Surrogate-model predictions

| Formula | Case | Functional | Rate-limiting migration barrier [eV] |
|---|---|---|---|
| AlAs | C on As moving with a neighbouring V_As in the +2 charge state, zinc-blende | ML-predicted HSE06 | 2.36 |